Machine-learning estimates, not calculations

| Crystal | Symmetry | System | Functional | Remark | Result |
|---|---|---|---|---|---|
| ordered zinc blende Si0.5Ge0.5 | No. 216 | migration of the Ni interstitial, neutral charge state | ML-DFT (r2SCAN) | - | migration barrier 0.57 eV |
| m-ZrO2 | - | Te_{O}-O_{i} associate | ML-hybrid DFT (HSE06) | - | binding energy of the complex (positive if bound) for neutral pair from neutral constituents 1.55 eV |
| diamond cubic Si | No. 227 | Au_{Si}-Cl_{i} associate | ML-predicted hybrid DFT (HSE06) | - | binding energy of the complex (positive if bound) for E_F at the CBM 1.43 eV |
| rutile SnO2 | No. 136 | V_{O}-Cr_{i} associate | ML-estimated hybrid DFT (HSE06) | - | binding energy of the complex (positive if bound) for V_{O} (q = +2) + Cr_{i} (q = +1) -> (V_{O}-Cr_{i}) (q = +3) 0.1 eV |
| zinc-blende InP | F-43m | Nb on In's site next to interstitial O | estimated hybrid DFT (HSE06) | - | binding energy of the complex (positive if bound) for E_F at the VBM 0.33 eV |
| zinc-blende GaAs | F-43m | Ta on Ga's site next to interstitial Li | estimated hybrid DFT (HSE06) | - | binding energy of the complex (positive if bound) for neutral pair from neutral constituents 0.19 eV |
| monoclinic Ga1 In1 O4 Zn1 | No. 10 | Ti_{Zn}-Cr_{i} associate, alloy in an ordered configuration | estimated hybrid DFT (HSE06) | - | binding energy of the complex (positive if bound) for Ti_{Zn} (q = +2) + Cr_{i} (q = +3) -> (Ti_{Zn}-Cr_{i}) (q = +5) -1.71 eV |
| A-type La2O3 | - | Si_{La}-Te_{O} associate | surrogate hybrid DFT (HSE06) | shallow levels aren't counted | E(+5/+7) - E_VBM 0.72 eV |
| alpha-quartz SiO2 | - | B_{Si}-Cu_{i} associate | ML-predicted hybrid DFT (HSE06) | - | binding energy of the complex (positive if bound) for B_{Si} (q = -1) + Cu_{i} (q = -1) -> (B_{Si}-Cu_{i}) (q = -2) -0.35 eV |
| SiC | P63mc | Ru migration by the vacancy mechanism, 4H, on Si's site, paired with a vacancy of Si, charge +2 | ML-predicted DFT (r2SCAN) | - | migration barrier 5.64 eV |
| wurtzite ZnO | - | In_{Zn}-Zn_{i} associate | estimated hybrid DFT (HSE06) | - | binding energy of the complex (positive if bound) for In_{Zn} (q = +1) + Zn_{i} (q = +2) + 2 e⁻ -> (In_{Zn}-Zn_{i}) (q = +1) -0.5 eV |
| wurtzite AlN | P63mc | P on N's site next to Ti on Al's site | ML-hybrid DFT (HSE06) | - | binding energy of the complex (positive if bound) for P_{N} (q = 0) + Ti_{Al} (q = 0) -> (P_{N}-Ti_{Al}) (q = 0) 0.39 eV |